These calculated values have been blurred a little, so none is exact.

The migration barrier (in all three dimensions) that approximate r²SCAN assigns to P diffusing interstitially in cuprite copper(I) oxide (+1 charge state) (remark: At the highest saddle the closed shell isn't the lowest electronic state) is about 1.20 eV.
As for a hexagonal Co(101̄1) contact to Cu₂HgSiTe₄(110) (remark: this method failed a lab check: a barrier's change between two metals on one substrate), the electron barrier with approximate r2SCAN+rVV10 with HSE06 band edges comes out at -0.22 eV.
Approximate HSE06+SOC electron barrier from the first layer into the second for In0.3125Al0.6875As0.25P0.75/GaAs0.8125P0.1875 on GaAs(110): 0.4 eV.
[approximate HSE] The metastable transition level below conduction band (-2/-3) for Y substituting for Zr neighboring Sr substituting for Hf in ordered Hf₀.₅Zr₀.₅O₂ (Pc, an ordered alloy) is about 4.2 eV.
Estimated shift of the electron barrier for As for Si in plane 3 (site 4, with 4 Si as neighbours) at a contact of amorphous Ti0.50Si0.50 on Si, sample 14 (approximate r2SCAN (Ansatz, on VASP's structure)): about -0.1 eV.
This section concerns Ta substituting for Zr neighboring Ge substituting for Zr in baddeleyite (zirconium dioxide), whose metastable transition level below conduction band (+1/0) in approximate HSE is about 1.5 eV.
Next is the TiNBr/SnS vdW heterojunction (remark: unreliable, as it has next to no gap), where approximate r2SCAN+rVV10 with HSE06 band edges puts the electron barrier from the lower sheet into the upper at about -1.69 eV.
The approximate HSE functional places the transition level above valence band (0/-1) for a missing O atom neighboring Sr substituting for Hf in monoclinic hafnia at 4.18 eV.
The table lists the approximate r²SCAN free energy of segregation to grain boundaries for Ni with Ru in solid solution (750 K) as about -0.34 eV.
Density functional theory with approximate r2SCAN+rVV10 with HSE06 band edges puts the valence offset (film less substrate) for a ZnTiO₃(0001)/TlI(010) stack at -1.7 eV.
Evaluating the work of separation for ZrSiSe(001)/TiW(100) [bcc (100)] with approximate r2SCAN+rVV10 gives about 1.60 J/m².
The predicted lowest energy found relative to the nearest pair (charge -3, 4.57 Å apart) for a missing Zr atom neighboring F substituting for O in monoclinic zirconium dioxide (remark: F_O–v_Zr can rearrange into a lower defect), using approximate r²SCAN, is 0.89 eV.
Our approximate r2SCAN (VASP, relaxed) estimate of the shift of the electron barrier for a substitutional selenium impurity at the a-Ti₀.₃₃(Si,Ge)0.67-on-Si₀.₅Ge₀.₅ contact (sample 4, atomic plane 4, Si site 2, first shell of 3 Ge and 1 Si) is about -0.3 eV.
Evaluating the metastable transition level above valence band (+4/+3) for C on O's site next to La on Hf's site in HfZrO4 (Pc, an ordered alloy) (remark: C_O–La_Hf(+3) may not be converged) with approximate HSE gives about 1.64 eV.
Here the valence offset (film less substrate) for an YF₃(010)/AlSb(110) stack is given by approximate r2SCAN+rVV10 with HSE06 band edges as -7.3 eV.
Entry for an Au(110) contact to KErS₂(101̄4) (remark: this method failed a lab check: a barrier's change between two metals on one substrate; 4f levels left out): approximate r2SCAN+rVV10 with HSE06 band edges hole barrier = 2.17 eV.
